Surrogate-model predictions

{"compound": "3C-SiC", "space_group": "F-43m", "system": "complex of a single Si vacancy and a single Zn atom replacing C at nearest-neighbour separation", "method": "ML-predicted HSE06", "binding energy at E_F = mid-gap [eV]": 4.07}
{"compound": "alpha-Al2O3", "space_group": "R-3c", "system": "complex of an extra Be atom between lattice sites and Li on the Al sublattice at nearest-neighbour separation", "method": "ML-HSE06", "remark": "shallow levels aren't counted", "+2/+1 charge-state transition energy above the VBM [eV]": 0.31}
{"compound": "monoclinic HfO2", "space_group": "P21/c", "system": "1NN complex of the Re-on-Hf substitution with an interstitial O atom", "method": "estimated HSE06", "remark": "shallow levels aren't counted", "depth of the -1/-2 level below the CBM [eV]": 1.59}